ML-r2SCAN+rVV10 predicts that Ge17Sb18S65 glass (remark: a learned potential made the glass) has a Young's modulus of 16.4 GPa.